Machine-learning estimates, not calculations

{"formula": "R-3c TeO3(01-12) on P63mc AlN(11-20)", "xc": "surrogate r2SCAN+rVV10", "interface separation energy [J m⁻²]": 3.3}